Predictions of a model fitted to DFT for known or invented materials (not calculations)

Calculations on Zn3Ir4Ba in P4/mmm with ML-r²SCAN yield a states at the Fermi level of 0.695 per eV per atom.
Calculations on TmZr2Se4 in Cm with ML-r²SCAN yield a states at the Fermi level of 0.395 per eV per atom.